formula  space group  method  strongest infrared line [cm-1]
LaTe3Y  R3m  ML-r2SCAN+rVV10 and r2SCAN  143
BiMg2Nb3O11  P-1  ML-r2SCAN meta-GGA  488
Na2Rb2STe  P4/nmm  ML-r2SCAN+rVV10 and r2SCAN  177
O3Rb2Ti  Cmcm  ML-r2SCAN meta-GGA  525
Hf3CoGeO10  Pm  ML-r2SCAN+rVV10 and HSE06  476
O6Pr3Tl  Ia-3  ML-r2SCAN meta-GGA  271
I3KSn  Pnma  ML-r2SCAN+rVV10 and r2SCAN  56
ScBiTe3  P21  ML-r2SCAN+rVV10 and r2SCAN  155
B3Ba10LiN10  P63/m  ML-r2SCAN meta-GGA  1293
FeI3  R-3  ML-r2SCAN+U+rVV10 and HSE06  153
O4SeTm  I41/a  ML-r2SCAN+U and HSE06  710
Hf7Pb9O24  P1  ML-r2SCAN+U and HSE06  307
Bi2CdO7Zn3  P-1  ML-r2SCAN meta-GGA  349
Ag2Be3O19Ta4V2  C2  ML-r2SCAN meta-GGA  724
BiBr6Cs2Li  Fm-3m  ML-r2SCAN+rVV10 and r2SCAN  182
PbS6Zr2  C2/m  ML-r2SCAN+rVV10 and r2SCAN  165
HoLuF6  Fm-3m  ML-r2SCAN meta-GGA  462
CoNi2As6O12  P21  ML-r2SCAN meta-GGA  609
Ca4MgSe5  C2/m  ML-r2SCAN+rVV10 and r2SCAN  189
BaAgF5  Cm  ML-r2SCAN+U and HSE06  486
AlCa2GeP  P21/m  ML-r2SCAN+rVV10 and r2SCAN  363
H10MnN12P8  P-1  ML-r2SCAN+rVV10 and HSE06  2186
O8Si3Zn2  P63mc  ML-r2SCAN meta-GGA  655
ZnSr4CuO4(CO3)2  I-42m  ML-r2SCAN meta-GGA  1471
Cs2AgVS4  Fddd  ML-r2SCAN+rVV10 and r2SCAN  448
Al4O11Sr4  Cmmm  ML-r2SCAN+U and PBEsol+U  522
Cs2RaPo3Pd  P-1  ML-r2SCAN+rVV10 and r2SCAN  110
O3SiZn  Pm-3m  ML-r2SCAN meta-GGA  469
F4FeLi  Cmcm  ML-r2SCAN+U and HSE06  454
Br3Cl6Cr4Cs  P-31c  ML-r2SCAN+U+rVV10 and r2SCAN+U  284
H4Li2Pt  I4/mmm  ML-r2SCAN meta-GGA  1808
Ag6Ba3Ge3Hf3Se16  P21  ML-r2SCAN meta-GGA  212